A fitted model's guesses (not simulated directly)

Task: estimate the ML-r²SCAN+rVV10 result for Sc6InSb5 (C2/m).
Answer: cohesive energy 4.47 eV/atom

Task: estimate the ML-r2SCAN meta-GGA result for Ta2FeCaSb2 (P-4m2, No. 115).
Answer: cohesive energy 4.96 eV/atom